Surrogate-model predictions

We ran estimated hybrid DFT (HSE06) on the I–Cl complex ($\mathrm{I_{Te}}$–$\mathrm{Cl_{i}}$) in zinc-blende cadmium telluride (F-43m) (remark: shallow levels aren't counted) and found that its (+2/0) CTL above the VBM is 0.23 eV.
When the Se–Se complex ($\mathrm{Se_{Si}}$–$\mathrm{Se_{Si}}$) in 4H-silicon carbide is calculated with estimated hybrid DFT (HSE06) (remark: shallow levels aren't counted), the (+1/0) CTL above the VBM is 2.18 eV.
We ran surrogate hybrid DFT (HSE06) on the Al–Cl complex ($\mathrm{Al_{In}}$–$\mathrm{Cl_{P}}$) in zinc-blende indium(III) phosphide (F-43m) (remark: shallow levels aren't counted) and found that its (+2/+1) CTL above the VBM is 1.07 eV.
When the N–Zr complex ($\mathrm{N_{O}}$–$\mathrm{Zr_{Hf}}$) in HZO (Pc) (alloy with ordered site occupancy) is calculated with ML-hybrid DFT (HSE06) (remark: shallow levels aren't counted), the (+5/+3) CTL above the VBM is 1.12 eV.
When Mg on Ce's site next to interstitial Li in ceria (CeO2) (Fm-3m) is calculated with ML-hybrid DFT (HSE06) (remark: shallow levels aren't counted), the (+1/-1) CTL above the VBM is 1 eV.
We ran ML-estimated hybrid DFT (HSE06) on Be on Ga's site next to interstitial Cu in β-Ga2O3 (C2/m) (remark: shallow levels aren't counted) and found that its (+2/+1) CTL above the VBM is 0.48 eV.
When the S–vacancy complex ($\mathrm{S_{O}}$–$\mathrm{V_{In}}$) in bixbyite indium sesquioxide is calculated with ML-estimated hybrid DFT (HSE06) (remark: shallow levels aren't counted), the (+5/+3) CTL above the VBM is 1.4 eV.
When interstitial Cr next to interstitial Mn in diamond cubic Si (Fd-3m) is calculated with ML-predicted hybrid DFT (HSE06) (remark: shallow levels aren't counted), the (+2/+1) CTL above the VBM is 0.37 eV.
When the Y–H complex ($\mathrm{Y_{Ga}}$–$\mathrm{H_{i}}$) in hexagonal gallium(III) nitride is calculated with ML-predicted hybrid DFT (HSE06) (remark: shallow levels aren't counted), the (+1/-1) CTL above the VBM is 2.83 eV.
When the Sc–O complex ($\mathrm{Sc_{Si}}$–$\mathrm{O_{i}}$) in α-quartz silicon dioxide (P3$_2$21) is calculated with estimated hybrid DFT (HSE06) (remark: shallow levels aren't counted), the (+1/0) CTL above the VBM is 1.19 eV.
When the Si–H complex ($\mathrm{Si_{Zr}}$–$\mathrm{H_{i}}$) in monoclinic zirconium oxide is calculated with ML-estimated hybrid DFT (HSE06) (remark: shallow levels aren't counted), the (+1/-1) CTL above the VBM is 3.61 eV.
When Mn on Hf's site next to Zr on Hf's site in HfO2 (Pca21) is calculated with ML-hybrid DFT (HSE06) (remark: shallow levels aren't counted), the (-2/-3) CTL above the VBM is 4.91 eV.
We ran ML-predicted hybrid DFT (HSE06) on the Al–Mn complex ($\mathrm{Al_{Zn}}$–$\mathrm{Mn_{i}}$) in IGZO (P2/m) (alloy with ordered site occupancy) (remark: shallow levels aren't counted) and found that its (+4/+3) CTL above the VBM is 0.62 eV.
When the As–vacancy complex ($\mathrm{As_{La}}$–$\mathrm{V_{La}}$) in rhombohedral lanthanum aluminum oxide is calculated with ML-predicted hybrid DFT (HSE06) (remark: shallow levels aren't counted), the (-3/-5) CTL above the VBM is 4.29 eV.
We ran ML-estimated hybrid DFT (HSE06) on O on P's site next to interstitial Li in zinc-blende GaP (F-43m) (remark: shallow levels aren't counted) and found that its (+2/0) CTL above the VBM is 0.82 eV.
When the N–P complex ($\mathrm{N_{O}}$–$\mathrm{P_{Y}}$) in cubic yttrium(III) oxide is calculated with ML-predicted hybrid DFT (HSE06) (remark: shallow levels aren't counted), the (+5/+4) CTL above the VBM is 1.24 eV.
We ran estimated hybrid DFT (HSE06) on the As–Na complex ($\mathrm{As_{C}}$–$\mathrm{Na_{i}}$) in cubic diamond (carbon) (remark: shallow levels aren't counted) and found that its (+1/0) CTL above the VBM is 4.05 eV.
When the Ga–Ti complex ($\mathrm{Ga_{Zn}}$–$\mathrm{Ti_{Zn}}$) in zinc-blende ZnSe (F-43m) is calculated with ML-estimated hybrid DFT (HSE06) (remark: shallow levels aren't counted), the (+3/+2) CTL above the VBM is 0.63 eV.
We ran estimated hybrid DFT (HSE06) on the Sc–Ti complex ($\mathrm{Sc_{Si}}$–$\mathrm{Ti_{Hf}}$) in hafnon (hafnium orthosilicate) (remark: shallow levels aren't counted) and found that its (+1/0) CTL above the VBM is 0.42 eV.
When the B–Sc complex ($\mathrm{B_{N}}$–$\mathrm{Sc_{B}}$) in h-boron nitride is calculated with surrogate hybrid DFT (HSE06) (remark: shallow levels aren't counted), the (-1/-2) CTL above the VBM is 4.4 eV.
When interstitial Fe next to interstitial H in ZnTe (F-43m) is calculated with surrogate hybrid DFT (HSE06) (remark: shallow levels aren't counted), the acceptor ionization energy (0/-1) is 1.38 eV.
We ran estimated hybrid DFT (HSE06) on the B–Lu complex ($\mathrm{B_{Si}}$–$\mathrm{Lu_{Si}}$) in beta-silicon nitride (remark: shallow levels aren't counted) and found that its acceptor ionization energy (0/-1) is 1.16 eV.
We ran estimated hybrid DFT (HSE06) on the Cl–Ni complex ($\mathrm{Cl_{O}}$–$\mathrm{Ni_{i}}$) in cuprite (dicopper oxide) (remark: shallow levels aren't counted) and found that its (+1/0) CTL above the VBM is 1.13 eV.
We ran surrogate hybrid DFT (HSE06) on the Te–K complex ($\mathrm{Te_{Sb}}$–$\mathrm{K_{i}}$) in gallium antimonide-I (remark: shallow levels aren't counted) and found that its (+2/0) CTL above the VBM is 0.63 eV.